# Neural-network predictions for known or invented materials

[ML-r2SCAN] CaSiNiPt (P6/mmm): predicted band-gap energy = 0.00 eV
[ML-r2SCAN] Ac2ZnTi3O10 (I-4m2): predicted band-gap energy = 2.41 eV
[ML-r2SCAN] Au₃Dy₃P₄ (No. 220) (remark: 4f levels left out): predicted band-gap energy = 1.01 eV
[ML-r2SCANh] Ba₂O₈Sn₃ (No. 12): predicted band-gap energy = 3.82 eV